Estimates, from a fitted model

Columns: ML-estimated formation energy [eV/atom]; ML-estimated room-temperature thermal conductivity [W/(cm K)]; ML-estimated Debye characteristic temperature [K]
As₂Se₅, -0.08 0.0133 159
PBr₄, -0.44 0.0102 114
PN₂, -0.05 0.470 830
Sm₂Pd₂O₇ (Fd3̄m, #227), -2.11 0.050 459
NdCo₀.₅B₀.₅O₂.₉₈₅, -2.99 0.0265 462
SmIO, -2.99 0.0285 202
Rb₂NaLuCl₆, -2.44 0.0099 197
Zn₂SeO₅, -1.36 0.0274 344
BaH2S2, -1.14 0.0227 203
SmFeSe₃ (Pnma, #62), -1.27 0.0119 234
Lu11.46PdCd1.54, -0.28 0.133 188
Ce₂MnP₃, -1.39 0.0290 321
SnTi, -0.43 0.0442 321
ScO₂, -3.31 0.113 685
Ca₂Zr₇O₁₆, -3.75 0.0257 572
ZnTe₃, -0.23 0.0103 185
Na0.96In1.82Ti0.18O4, -2.01 0.0343 414
Br13Er2Rb3Si, -1.87 0.00386 126
Tb₃HfGe₂Se₈Cl₅, -1.56 0.0074 203
Mn₇GeO₁₂, -2.03 0.0421 527
Si₀.₃₁Sn₀.₆₉O₂, -2.29 0.306 623
Fe2AgTe3Br, -0.26 0.0092 149
BaCo, 0.10 0.0207 127
SiTiO₄, -3.20 0.061 727